Approximate values: calculated results with some random noise added.

Going by approximate r2SCAN, the shift in band alignment of Si0.5Ge0.5 with respect to germanium for the oxygen interstitial defect at the interface formed by Si0.5Ge0.5 on the (001) face of germanium (at a coverage of 1.55 × 10¹⁴ atoms cm⁻²) (remark: the alloy is an ordered stand-in) should be about 0.06 eV.
In this work, the shift in band alignment of germanium with respect to Si0.25Ge0.75 for the Ge/Si0.25Ge0.75(001) heterojunction with an interfacial Ge or Si atom replaced by C (at a coverage of 1.59 × 10¹⁴ atoms cm⁻²) (remark: the alloy is an ordered stand-in) at the approximate HSE06 level is about -0.02 eV.
What does approximate HSE06 give for the shift in band alignment of GaAs with respect to germanium of Se in place of Ge at the interface of GaAs on Ge(001) (1.55×10¹⁴ per cm²)? 0.40 eV.
Density functional theory with approximate r2SCAN puts the change in band lineup (Al0.25Ga0.75As minus GaAs) for P in place of As at the interface of Al0.25Ga0.75As on GaAs(001) (1.56×10¹⁴ per cm²) at 0.0 eV.
The approximate r2SCAN result for the change in band lineup (In0.5Al0.5As minus In0.5Ga0.5As) of O in place of As at the interface of In0.5Al0.5As on In0.5Ga0.5As(001) (1.44×10¹⁴ per cm²) is about 0.0 eV.
Next is an interfacial Pb_Ge or Pb_Si defect in the Si0.75Ge0.25/Si(001) heterostructure (at a coverage of 1.69 × 10¹⁴ atoms cm⁻²) (remark: the alloy is an ordered stand-in), where approximate r2SCAN puts the shift in band alignment of Si0.75Ge0.25 with respect to silicon at 0.0 eV.
When the oxygen interstitial defect at the interface formed by GaAs on the (001) face of germanium (at a coverage of 0.78 × 10¹⁴ atoms cm⁻²) (remark: a nearly equal site gives another shift) is treated with approximate r2SCAN, the shift in band alignment of GaAs with respect to germanium is about 0.0 eV.
For As_N at the Al0.25Ga0.75N/GaN(0001) interface (at a coverage of 2.85 × 10¹⁴ atoms cm⁻²), the change in band lineup (Al0.25Ga0.75N minus GaN) expected from approximate HSE06 is about -0.2 eV.
Here the change in band lineup (Al0.5Ga0.5As minus GaAs) for the B-on-Al or B-on-Ga substitutional defect at the interface of Al0.5Ga0.5As on (001) GaAs (at a coverage of 1.56 × 10¹⁴ atoms cm⁻²) is given by approximate HSE06 as about 0.03 eV.
The approximate r2SCAN value of the change in band lineup (InAs minus GaSb) for N_Sb at the InAs/GaSb(001) interface (at a coverage of 1.33 × 10¹⁴ atoms cm⁻²) is about 0.10 eV.
Within the approximate HSE06 approximation, the shift in band alignment of silicon with respect to Si0.75Ge0.25 for carbon occupying germanium or silicon sites at the interface of silicon grown on (001)-oriented Si0.75Ge0.25 (at a coverage of 1.66 × 10¹⁴ atoms cm⁻²) (remark: the alloy is an ordered stand-in) takes the value -0.01 eV.
The entry for the B-on-Ga or B-on-In substitutional defect at the interface of In0.5Ga0.5As on (001) InP (at a coverage of 0.72 × 10¹⁴ atoms cm⁻²) records the approximate r2SCAN change in band lineup (In0.5Ga0.5As minus InP) as about 0.0 eV.
Estimated shift in band alignment of silicon with respect to Si0.75Ge0.25 for lead occupying germanium or silicon sites at the interface of silicon grown on (001)-oriented Si0.75Ge0.25 (at a coverage of 1.66 × 10¹⁴ atoms cm⁻²) (remark: the alloy is an ordered stand-in) (approximate r2SCAN): about 0.02 eV.
In the approximate r2SCAN description of Bi_As at the Al0.25Ga0.75As/GaAs(001) interface (at a coverage of 1.56 × 10¹⁴ atoms cm⁻²), the change in band lineup (Al0.25Ga0.75As minus GaAs) is about 0.01 eV.
